Estimated by a model fitted to DFT

| Formula | Functional | Remark | Result |
|---|---|---|---|
| P-3m1 TiTe2(0001) on I4/mcm Hf2Si(101) | ML-estimated r2SCAN+rVV10 | - | work of separation per unit area 1.41 J/m² |
| P63/mmc WSe2(0001) on Fm-3m RbCl(100) | ML-estimated r2SCAN+rVV10 | - | work of separation per unit area 0.23 J/m² |
| Fd-3m HfMo2(111) on P-3m1 Ge2As2Te5(0001) | ML-estimated r2SCAN+rVV10 | this method failed a lab check: work of separation | work of separation per unit area 3.33 J/m² |
| F-43m YNiBi(110) on Cmc2_1 BaMgF4(010) | ML-estimated r2SCAN+rVV10 | - | work of separation per unit area 0.54 J/m² |
| P63/mmc C(0001) on Im-3m Na(111) | ML-estimated r2SCAN+rVV10 | - | work of separation per unit area 0.59 J/m² |
| Pm-3m YB6(111) on P-6m2 MoC(11-20) | ML-estimated r2SCAN+rVV10 | - | work of separation per unit area 3.36 J/m² |
| I4/mcm Ir3Si(001) on I4_1/a CaZnF4(001) | ML-estimated r2SCAN+rVV10 | this method failed a lab check: work of separation | work of separation per unit area 0.68 J/m² |
| HfO2(110) (polar orthorhombic hafnia structure)/Al(001) interface | ML-estimated r2SCAN+rVV10 | this method failed a lab check: a work of adhesion's change between two substrates | interface separation energy 1.58 J/m² |